Estimates from a network trained on simulations for real and hypothetical materials.

With ML-r2SCAN+rVV10, we obtain for the Mo$_2$N(001)–Ru(0001) interface a spacing of 2.2 Å.